Estimates, from a fitted model

# ML-estimated band-gap energy [eV]; ML-estimated heat of formation [eV/atom]; ML-estimated bulk modulus [GPa]; ML-estimated coefficient of thermal conductivity [W/(m K)]
lanthanum vanadium zinc oxide (La2VZnO6), 1.06, -3.09, 153, 2.3
VTe4N4F3, 1.66, -0.47, 19.1, 1.5
Cd2NCl0.1F0.9, 2.50, -0.77, 97, 3.3
Ho3AlMoO9, 3.10, -3.33, 157, 1.7
Hg2.75Cu0.25Te2Cl2, 1.84, -0.48, 28.0, 0.38
Cu1.8Ag0.2ZnSnSe4 [#82], 0.98, -0.48, 59, 2.5
neodymium holmium vanadium oxide (NdHoV2O8), 3.57, -3.16, 123, 6.1
Ca3Si0.9Ge0.1O, 0.83, -1.65, 67, 1.5